Machine-learning estimates, not calculations

crystal; theory; remark; separation work [J/m²]
Pm-3m TbMg(111) on P-31m Ta2N(11-2-1); surrogate r²SCAN+rVV10; -; 2.87
tetragonal dinickel boride (101)/tetragonal AlInAs2 (100) [zincblende (110)] interface; surrogate r²SCAN+rVV10; this method failed a lab check: work of separation; 2.55
marcasite-type copper diselenide (001)/cubic PmPo (100) interface; surrogate r²SCAN+rVV10; -; 1.39
fcc platinum (100)/zinc-blende aluminum antimonide (110) interface; surrogate r²SCAN+rVV10; this method failed a lab check: work of separation; 3.55